Provenance: each value below was estimated by a machine-learned model emulating the named method, and none was calculated or measured. Some random noise has been added.

Within estimated r2SCAN+rVV10, the impurity-modified work of separation for Zr(0001) in contact with Ti-terminated TiB$_2$(0001) across an interface containing 4.9 atoms of N per square nanometre (remark: this method has passed no lab check, and failed one on pairs that react) comes to about 4.6 J/m2.
The dopant segregation energy (best interface site relative to the semiconductor interior, negative if the interface is preferred) obtained with estimated r2SCAN meta-GGA for the ZrC/Si(110) heterointerface hosting one Pt atom in an interstitial position (remark: an idealized interface) is -3.20 eV.
Checked the estimated r2SCAN meta-GGA segregation energy (energy change on moving the dopant from inside the semiconductor to its most stable interface site) for N substituting for Si located at the SiGe$_3$(001)/amorphous ZrO$_{1.71}$N$_{0.19}$ boundary (remark: an idealized interface; a learned potential made the glass) and got -1.94 eV.
For the interstitial detachment energy (cost of moving the added interstitial far from the cluster, all species neutral) for the H interstitial added to a cluster of two Sb substituted next to a vacancy in diamond cubic elemental silicon, the estimated HSE06 hybrid DFT value is about 2.66 eV.
Here the E_bind (isolated defects minus complex) for neutral pair from neutral constituents for As on O's site next to interstitial Na in InGaZnO4 (P2/m, an ordered alloy) is given by estimated HSE06 hybrid DFT as about 1.6 eV.
For the C_Si substitutional defect in the interfacial region of LaC$_2$ (relaxed from COD 4124622)/Si(001) (remark: an idealized interface), the estimated r2SCAN meta-GGA interface segregation energy (referenced to the dopant inside the semiconductor, negative if the best interface site attracts it) is -0.8 eV.
The short answer is that the estimated r2SCAN+rVV10 work of separation (relaxed separated slabs minus the joined interface, per unit area, with the impurity on its preferred side) for the Ag(111)/tetragonal zirconia-type ZrO$_2$(001) stack with 5.4e14 O atoms per square centimetre between the layers (remark: this method failed a lab check: a work of adhesion's change between two substrates) is 1.3 J/m2.
In the case of one Nb atom in an interstitial position at the junction of Pb (fcc) and Si(111) (remark: an idealized interface), the segregation energy (minimum dopant energy over interface sites minus its energy within the semiconductor) from estimated r2SCAN meta-GGA is about -1.07 eV.
